CaLa2HfRhPbO9 (P21) by ML-r²SCAN (remark: without LO-TO splitting) -> ω_max(Γ) 667 cm^-1
Ba4 Mn3 O12 Sm1 (R-3m, rhombohedral) by ML-r²SCAN+U (remark: without LO-TO splitting) -> ω_max(Γ) 755 cm^-1
Cu4 P8 Sn1 (I41/a, tetragonal) by ML-r²SCAN (remark: without LO-TO splitting) -> ω_max(Γ) 470 cm^-1
Ca3 Se4 Sn1 (P4/mmm, tetragonal) by ML-r²SCAN+rVV10 (remark: without LO-TO splitting) -> ω_max(Γ) 210 cm^-1
Al3 Y1 (P63/mmc, hexagonal) by ML-r²SCAN (remark: without LO-TO splitting) -> ω_max(Γ) 337 cm^-1
Hf1 Mn1 Se4 (P2/m, monoclinic) by ML-r²SCAN+rVV10 (remark: without LO-TO splitting) -> ω_max(Γ) 267 cm^-1
Cd2 S1 Se2 Zn1 (Cm, monoclinic) by ML-r²SCAN (remark: without LO-TO splitting) -> ω_max(Γ) 289 cm^-1
Bi2HgTe4 (R-3m) by ML-r²SCAN+rVV10 (remark: without LO-TO splitting) -> ω_max(Γ) 142 cm^-1
In11 Mg3 (Immm, orthorhombic) by ML-r²SCAN (remark: without LO-TO splitting) -> ω_max(Γ) 195 cm^-1
Ag1 F3 Rb1 (I4/mcm, tetragonal) by ML-r²SCAN (remark: without LO-TO splitting) -> ω_max(Γ) 430 cm^-1
In1 Se2 Tl1 (R-3m, rhombohedral) by ML-r²SCAN+rVV10 (remark: without LO-TO splitting) -> ω_max(Γ) 178 cm^-1
CrP3O9 (Cc) by ML-r²SCAN (remark: without LO-TO splitting) -> ω_max(Γ) 1327 cm^-1